Estimates from a network trained on simulations for known or invented materials (not simulated directly):

Formula; Symmetry; Case; Functional; Result
Cd2OS; No. 122; (102)-oriented surface, from the bulk band edges; ML-DFT-r2SCAN; ionization energy 6.10 eV
Re(0001) on top of matlockite-type BiOCl(001); -; -; ML-r2SCAN+rVV10 with HSE06 band edges; electron barrier height -0.06 eV
BaAl4BP2Pt7; P21/m; -; ML-DFT-r2SCAN; shear elastic modulus 49 GPa
LaNi2In2; I4/mmm; -; ML-DFT-r2SCAN; bulk resistivity at room temperature 28.5 micro-ohm cm